Values estimated by a neural network for materials that may not exist (not first-principles results):

formula  symmetry  case  theory  remark  result
La2InN3  C2/c  N-site Nd  ML-r2SCAN with HSE06 band edges  further charges may be stable; 4f levels left out  transition level above valence band (+1/0) 1.87 eV
In0.1875Al0.8125P/Al0.5625Ga0.4375As0.6875Sb0.3125 on AlP(001)  -  -  ML-HSE06+SOC  this method failed a lab check  electron barrier from the first layer into the second 0.13 eV
Hf2Fe20ZnB6  Fm-3m  -  ML-r²SCAN  -  plasma frequency 2.71 eV
amorphous TaAlOxNy (Ta:Al = 82:18, O:N = 65:35)  -  -  ML-r²SCAN  a learned potential made the glass  static dielectric constant 20.9
Lu2Hf4Ga3S3  P-6  -  ML-r²SCAN  -  bulk modulus 114 GPa
SrPb2O2Br2  C2/m  (001) surface, from the bulk band edges  ML-HSE  -  ionization potential 6.20 eV
CdS–Zn0.3125Hg0.6875Se heterointerface, strained to Al0.875Ga0.125P (110)  -  -  ML-HSE06+SOC  this method failed a lab check  electron barrier from the first layer into the second -0.59 eV
NaSr3SiS3  P-1  -  ML-r2SCAN+rVV10  -  energy of formation -1.81 eV per atom
LiTlNiF6  Cm  -  ML-r2SCAN+U  -  mean electron mass 0.68 electron masses
RbTiAgTe2S2  C2/c  Ti_Te + Te_Ti antisite pair, charge: 0  ML-r2SCAN+rVV10  -  energy to exchange two nearby atoms 3.25 eV
amorphous Al0.42Si0.38In0.2O1.69  -  -  ML-r²SCAN  a learned potential made the glass  formation energy -2.82 eV/atom
Ta5CoGa3  P63/mcm  -  ML-r²SCAN  -  energy of formation -0.27 eV per atom
VMo on a-HfO2  -  -  ML-r²SCAN  a learned potential made the glass; this method failed a lab check  effective work function 3.81 eV
CaPdCl6  R-3m  -  ML-r2SCAN+rVV10  -  predicted band gap 1.06 eV
CoGa4Al  I4/mcm  -  ML-r²SCAN  -  energy of formation -0.12 eV per atom
Nd2Pd3Sn4Ge  P-4m2  -  ML-r²SCAN  4f levels left out  predicted band gap 0.00 eV
wurtz-stannite Ag2CdSiS4  -  Cd on the Ag site, in the growth that favours it most  ML-r2SCAN with HSE06 band edges  further charges may be stable  formation energy with Fermi level in mid gap 0.47 eV
P4/nmm ThOS(001) on F-43m GaSb(110)  -  -  ML-r2SCAN+rVV10 with HSE06 band edges  -  valence offset (film less substrate) -2.08 eV
Ni2CrSbO6  P21/m  -  ML-r2SCAN+U  -  shear modulus 99 GPa
Ba2Am(BO3)2  C2/m  -  ML-r2SCAN, from the Fermi surface  -  mean plasma frequency 0.38 eV
α-Mg3Sb2(0001) covered by B2 HoRh(110)  -  -  ML-r2SCAN+rVV10 with HSE06 band edges  this method failed a lab check; 4f levels left out  electron barrier -0.03 eV
BiNi2ScO6  R3  -  ML-r2SCAN+U  -  bulk modulus 167 GPa
Cs2KCl3  Pnma  neutral missing Cl atom, Cl-rich  ML-r2SCAN+rVV10  -  defect formation energy 4.84 eV
amorphous Si0.77Sc0.13Mg0.1O1.835  -  -  an ML model of a learned potential  -  density 2.40 g/cm³